Learned estimates of DFT results for real and hypothetical materials (not first-principles results).

We ran ML-HSE06 on amorphous Si57Ta22Sr21 oxynitride with 35% N (remark: a learned potential made the glass) and found that its predicted electronic gap counting tail states is 3.63 eV.
When a-Se-Ge (31 at.% Ge, balance Se) is calculated with ML-HSE06 (remark: a learned potential made the glass), the predicted bandgap without tail states is 2.29 eV.
When a-(Ti<sub>0.78</sub>Si<sub>0.22</sub>)O<sub>2</sub> is calculated with ML-HSE06 (remark: a learned potential made the glass), the predicted electronic gap counting tail states is 3.99 eV.
When a-Si<sub>34</sub>Sr<sub>1.8</sub>O<sub>53.3</sub>N<sub>10.9</sub> is calculated with ML-HSE06 (remark: a learned potential made the glass), the predicted electronic gap counting tail states is 4.74 eV.
We ran ML-r²SCAN on amorphous Al49Sb37Ta14 oxide (remark: a learned potential made the glass) and found that its predicted electronic gap counting tail states is 3.21 eV.
We ran ML-r²SCAN on a-Al<sub>21.6</sub>Ga<sub>16.9</sub>Y<sub>3.8</sub>O<sub>46.2</sub>N<sub>11.5</sub> (remark: a learned potential made the glass) and found that its predicted electronic gap counting tail states is 2.95 eV.
When a-Se-Ge-Si (25 at.% Ge and 12 at.% Si, balance Se) is calculated with ML-r2SCAN+D3 (remark: a learned potential made the glass), the predicted bandgap without tail states is 1.80 eV.
We ran ML-r²SCAN on amorphous Si48Al27Sc25 oxynitride with 36% N (remark: a learned potential made the glass) and found that its predicted electronic gap counting tail states is 3.10 eV.